Estimated by a model fitted to DFT

Q: What does surrogate HSE06 give for substitutional Mg on the Ga sublattice paired with Mo substituting for Ga in beta-Ga2O3 [C2/m]?
A: The complex binding energy with E_F at the conduction band's bottom is 0.02 eV.

Task: estimate the surrogate HSE06 result for Se at an O site beside a C_O substitution in polar orthorhombic HfO2 (remark: shallow levels aren't counted).
Answer: transition level above valence band (+4/+2) 2.65 eV

Task: estimate the surrogate HSE06 result for Ga on Zr's site next to Ti on Si's site in ZrSiO4 [I41/amd].
Answer: binding energy for Ga_Zr(-1) + Ti_Si(-1) → Ga_Zr–Ti_Si(-2) 0.06 eV

Task: estimate the surrogate HSE06 result for one Mn atom in an interstitial position immediately neighbouring substitutional Ag on the Si site in diamond cubic Si [Fd-3m] (remark: shallow levels aren't counted).
Answer: energy of the +1/0 transition above the valence band top 0.33 eV

Task: estimate the estimated r2SCAN result for vacancy-mediated Lu_C (V_C partner) in TaC (rock-salt).
Answer: kinetic barrier to long-range diffusion 4.28 eV

Q: What does ML-estimated HSE06 give for the C_O-Sc_Si complex in hafnon, HfSiO4 (remark: shallow levels aren't counted)?
A: The transition level below conduction band (+5/+3) is 4.93 eV.

Q: What does surrogate HSE06 give for Sn migration by the vacancy mechanism in SiC [F-43m] (3C, on C's site, paired with a vacancy of C, charge +2)?
A: The migration barrier is 7.53 eV.

Task: estimate the surrogate HSE06 result for a complex of a single Li interstitial and H at an interstitial site at nearest-neighbour separation in θ-Al2O3.
Answer: neutral binding energy 4.25 eV

Q: What does ML-estimated HSE06 give for a vacant O site beside substitutional Sr on the Zn sublattice in crystalline InGaZnO4, with Ga and Zn ordered in rows?
A: The pair binding energy (Sr_Zn(0) + v_O(0) → Sr_Zn–v_O(0)) is 0.34 eV.

Task: estimate the estimated HSE06 result for mobile interstitial N in the -1 charge state in LaAlO3 (rhombohedral).
Answer: kinetic barrier to long-range diffusion 1.47 eV

Task: estimate the estimated HSE06 result for interstitial Cl next to substitutional Ga on the Ge site in diamond-cubic Ge.
Answer: pair binding energy (Ga_Ge(-1) + Cl_i(+1) → Ga_Ge–Cl_i(0)) 0.68 eV

Q: What does surrogate HSE06 give for the Se-on-O substitution adjacent to one Ti atom in place of a host Ge atom in α-quartz GeO2 [P3121]?
A: The binding energy with the Fermi level at the host's own trapped hole's level is 1.17 eV.

Q: What does ML-HSE06 give for the Li_In-Se_O pair in bixbyite In2O3?
A: The binding energy evaluated at the conduction band's bottom is 0.81 eV.

Q: What does estimated r2SCAN give for the As_O–V_O complex carrying total charge +1 in monoclinic ZrO2?
A: The migration barrier is 2.66 eV.

Q: What does ML-estimated HSE06 give for substitutional P on the N sublattice beside Na replacing a B atom in c-BN?
A: The binding energy (positive if they attract) (Na_B(-1) + P_N(0) → Na_B–P_N(-1)) is 1.14 eV.

Task: estimate the ML-estimated HSE06 result for a complex of Ta on the Ga sublattice and the Ga monovacancy at nearest-neighbour separation in zinc-blende GaAs.
Answer: binding energy of the pair in charge state +1 0.9 eV

Q: What does surrogate HSE06 give for a C_O substitution next to lanthanum on the magnesium site in rock-salt MgO?
A: The fixed-charge binding energy for C_O(0) + La_Mg(+1) → C_O–La_Mg(+1) is 0.35 eV.

Task: estimate the surrogate HSE06 result for a nearest-neighbor pair of lithium in place of one tin atom and aluminum replacing a tin atom in cassiterite (SnO2) (remark: shallow levels aren't counted).
Answer: E(+1/0) − E_VBM 0.54 eV

Q: What does surrogate r2SCAN give for the +2 state of mobile interstitial Mn in zinc-blende GaP?
A: The migration energy is 0.84 eV.

Task: estimate the ML-predicted HSE06 result for the C_S-Mg_Mo pair in 2H-MoS2 (remark: shallow levels aren't counted).
Answer: energy of the -1/-2 transition above the valence band top 0.9 eV

Task: estimate the ML-r2SCAN result for interstitial Si diffusion in ZnTe [F-43m] (zinc-blende, charge 0).
Answer: energy barrier for diffusion (excluding formation) 0.51 eV

Task: estimate the estimated HSE06 result for the Be_C-Li_i complex in C [Fd-3m] (remark: shallow levels aren't counted).
Answer: transition level above valence band (0/-1) 1.23 eV

Task: estimate the surrogate HSE06 result for a F atom at an interstitial site next to interstitial Na in α-quartz SiO2.
Answer: binding energy (positive if they attract) (Fermi level at mid-gap) 1.41 eV

Q: What does ML-estimated HSE06 give for Be on Al's site next to interstitial Be in wurtzite AlN [P63mc]?
A: The binding energy with the Fermi level at the conduction band's bottom is 0.51 eV.